Estimates, from a fitted model

For each compound: ML-estimated band gap [electronvolts]; ML-estimated thermal conductivity [W/(cm K)]
Al1 Hg1 K1 Te3 | 1.73, 0.00487
Al0.6In0.4N | 3.23, 0.220
Al2 Se6 Si1 Sn1 | 2.10, 0.0094
Ca3Si0.38Ge0.62O | 0.81, 0.0139
H6 K2 Te1 | 3.56, 0.0199
MoSe1.2Te0.8 | 1.30, 0.163
Ge2 H6 Se1 (P43212, No. 96) | 4.32, 0.0319
AgCd2Ga0.8In0.2S4 | 2.18, 0.0141
ErIn3Te1.2S4.8 | 1.48, 0.0097
Ge2 Zn1 (P41212, No. 92) | 0.80, 0.159
Zn0.73Mg0.27Ga2O4 | 4.61, 0.082
As1 Na5 Se4 | 2.11, 0.0088
Ag6 Rb2 S7 Zn3 | 2.11, 0.00388
Ag1 Se2 Y1 | 1.86, 0.0100
Ba3 Cu1 O6 Pt1 (C2/c, No. 15) | 1.65, 0.0144
Ag2P2BaO7 | 3.66, 0.0101
BaCuSe0.4S0.6F | 3.05, 0.0130
Gd1 K1 O2 | 5.28, 0.0479
Mg0.9Cu0.1Nb2O6 | 2.83, 0.0290
B1 Cl2 Cs1 Mg2 O3 | 7.21, 0.0238
Pt1 Sn1 Te3 | 0.55, 0.0175
CaPt2(PO5)2 | 2.43, 0.050
Ti0.939P0.0445As0.0445O1.972 | 3.17, 0.0384
In1 K3 P2 | 1.35, 0.0152